amorphous S38Ag8Se54
functional: ML-r2SCAN with HSE06's shift
remark: a learned potential made the glass; this method failed a lab check
estimated Tauc gap: 1.18 eV

aluminum silicon oxynitride glass (Al0.56Si0.44O0.807N0.609)
functional: ML-r2SCAN with HSE06's shift
remark: a learned potential made the glass; this method failed a lab check
estimated Tauc gap: 5.02 eV

Al0.41Sb0.39Te0.2 glass
functional: ML-r2SCAN with HSE06's shift
remark: a learned potential made the glass; this method failed a lab check
estimated Tauc gap: 1.04 eV

Ti0.7Nb0.17Hf0.13Ox glass
functional: ML-r2SCAN with HSE06's shift
remark: a learned potential made the glass; this method failed a lab check
estimated Tauc gap: 4.07 eV

amorphous Ni57La43 oxynitride with 10% N
functional: ML-r2SCAN with HSE06's shift
remark: a learned potential made the glass; this method failed a lab check
estimated Tauc gap: 3.52 eV

amorphous C67K17P16 oxide
functional: ML-r2SCAN with HSE06's shift
remark: a learned potential made the glass; this method failed a lab check
estimated Tauc gap: 6.34 eV

amorphous Si79La21 oxynitride with 49% N
functional: ML-r2SCAN with HSE06's shift
remark: a learned potential made the glass; this method failed a lab check
estimated Tauc gap: 4.72 eV

zirconium titanium oxynitride glass (Zr0.85Ti0.15O1.455N0.364)
functional: ML-r2SCAN with HSE06's shift
remark: a learned potential made the glass; this method failed a lab check
estimated Tauc gap: 3.48 eV

Al0.78Sb0.13In0.09 glass
functional: ML-r2SCAN with HSE06's shift
remark: a learned potential made the glass; this method failed a lab check
estimated Tauc gap: 1.56 eV

Ge0.39Se0.37Sb0.24 glass
functional: ML-r2SCAN with HSE06's shift
remark: a learned potential made the glass; this method failed a lab check
estimated Tauc gap: 0.53 eV

Sn0.6Ta0.34Ba0.06Ox glass
functional: ML-r2SCAN with HSE06's shift
remark: a learned potential made the glass; this method failed a lab check
estimated Tauc gap: 3.69 eV

tin aluminum oxynitride glass (Sn0.68Al0.32O1.455N0.257)
functional: ML-r2SCAN with HSE06's shift
remark: a learned potential made the glass; this method failed a lab check
estimated Tauc gap: 2.60 eV

Al0.41Ti0.38La0.14Zr0.07Ox glass
functional: ML-r2SCAN with HSE06's shift
remark: a learned potential made the glass; this method failed a lab check
estimated Tauc gap: 4.39 eV

Se0.52Hf0.24Si0.24 glass
functional: ML-r2SCAN with HSE06's shift
remark: a learned potential made the glass; this method failed a lab check
estimated Tauc gap: 2.00 eV

amorphous Co71Al29 oxide
functional: ML-r2SCAN with HSE06's shift
remark: a learned potential made the glass; this method failed a lab check
estimated Tauc gap: 3.84 eV

amorphous Zr60La22Hf18 oxide
functional: ML-r2SCAN with HSE06's shift
remark: a learned potential made the glass; this method failed a lab check
estimated Tauc gap: 5.20 eV

Ge0.52Te0.33As0.15 glass
functional: ML-r2SCAN with HSE06's shift
remark: a learned potential made the glass; this method failed a lab check
estimated Tauc gap: 0.35 eV

Te0.43Se0.36Ge0.21 glass
functional: ML-r2SCAN with HSE06's shift
remark: a learned potential made the glass; this method failed a lab check
estimated Tauc gap: 0.96 eV

Sb0.67Te0.33 glass
functional: ML-r2SCAN with HSE06's shift
remark: a learned potential made the glass; this method failed a lab check
estimated Tauc gap: 0.29 eV

barium silicon calcium oxynitride glass (Ba0.63Si0.32Ca0.05O0.541N0.52)
functional: ML-r2SCAN with HSE06's shift
remark: a learned potential made the glass; this method failed a lab check
estimated Tauc gap: 2.85 eV

Si0.63Sr0.2P0.17Ox glass
functional: ML-r2SCAN with HSE06's shift
remark: a learned potential made the glass; this method failed a lab check
estimated Tauc gap: 6.92 eV

silicon boron zirconium oxynitride glass (Si0.49B0.3Zr0.21O1.586N0.176)
functional: ML-r2SCAN with HSE06's shift
remark: a learned potential made the glass; this method failed a lab check
estimated Tauc gap: 5.07 eV

amorphous Si17S60Te23
functional: ML-r2SCAN with HSE06's shift
remark: a learned potential made the glass; this method failed a lab check
estimated Tauc gap: 1.17 eV

Te0.67Bi0.24Ti0.09Ox glass
functional: ML-r2SCAN with HSE06's shift
remark: a learned potential made the glass; this method failed a lab check
estimated Tauc gap: 3.57 eV